{"compound": "Th3AlGa2Sn3", "space_group": "Pmm2, #25", "method": "ML-r2SCAN", "plasma energy ħω_p [eV]": 2.72}
{"compound": "ScIr2Au", "space_group": "Fm-3m, #225", "method": "ML-r2SCAN", "plasma energy ħω_p [eV]": 5.10}